Estimates from a network trained on simulations

ML-r2SCAN with HSE06 band edges run on MgSr2N2 (space group No. 139), Mg on the Sr site, in the growth that favours it most (remark: further charges may be stable) finished: formation energy (EF = Eg/2) = 1.48 eV
an ML model of a dielectric-dependent hybrid with spin–orbit coupling run on β-Lu0.25Sc1.75O3/β-Al0.75Ga1.25O3 on β-Ga2O3(−201) (remark: this method failed a lab check) finished: VBM of the first layer relative to the second layer = 0.31 eV
ML-r2SCAN+rVV10 run on Si0.81Zr0.19OxNy glass (N/(N+O) = 0.7) (remark: a learned potential made the glass) finished: mass density = 3.46 g/cm³
ML-r2SCAN+rVV10 run on P-4m2 Si3Ge(112) [diamond structure (110)] on I-4 ZnGa2S4(100) (remark: this method failed a lab check) finished: work of separation = 1.22 J/m2
an ML model of an optimally tuned hybrid with spin-orbit coupling run on IrV2Sr3O11 (space group No. 5) finished: estimated E_gap = 2.71 eV
ML-r2SCAN with HSE06 band edges run on Sc4C3 (space group No. 220), interstitial H atom (remark: further charges may be stable) finished: (+/0) CTL above the VBM = 0.89 eV
ML-r2SCAN+rVV10 run on film of zinc silicon arsenide (100) on niobium gallium carbide (0001) (remark: this method failed a lab check) finished: work of separation = 3.10 J/m2
ML-r2SCAN run on Li4P2O8·4H2O (space group No. 14), neutral O vacancy defect, O-rich finished: formation energy E_f = 2.38 eV
ML-r2SCAN run on GaZr4C2 (space group No. 63) finished: K0 = 160 GPa
ML-r2SCAN run on Pb solute in Ru at 900 K finished: free energy change per solute atom on segregation from the bulk to grain boundaries = -0.99 eV
ML-r2SCAN run on V6Fe2Pd (space group C2/m) finished: enthalpy of formation = -0.07 eV/atom
ML-r2SCAN+rVV10 run on Ga6Ba5O14 (space group No. 36) finished: effective mass of electrons = 0.40 m0
ML-r2SCAN run on Mg2SiMo3O13 (space group No. 14) finished: αV/3 at room temperature = 9.8 10⁻⁶/K
ML-HSE06 run on ErO2H2Cl (space group No. 127) finished: clamped-ion dielectric permittivity ε(∞) = 3.24
an ML model of a dielectric-dependent hybrid with spin–orbit coupling run on La0.5Y0.5LuO3/SrHfO3 on PrScO3(001) (remark: this method failed a lab check) finished: CBM of the second layer relative to the first layer = -1.08 eV
ML-DD-RSH-CAM run on Mo2ScCsO8 (space group No. 164), substitutional Mn impurity at the Sc site (remark: further charges may be stable) finished: (0/-) CTL above the VBM = 4.13 eV